Machine-learning estimates, not calculations

[ML-r2SCAN+rVV10] Fm-3m Ir(111) on C2/m Pt3Si(10-1): work of separation = 3.74 J/m²
[ML-r2SCAN+rVV10] B2 HoMg(110)/rhombohedral AgScO2(01-12) interface (remark: this method failed a lab check: work of separation): work of separation = 2.9 J/m²
[ML-r2SCAN+rVV10] P63/mmc Mg(0001) on R-3m Ge4As2Te7(0001) (remark: this method failed a lab check: work of separation): work of separation = 0.65 J/m²
[ML-r2SCAN+rVV10] monoclinic Ni3Sn4(001)/C15 ScNi2(111) interface: work of separation = 3.02 J/m²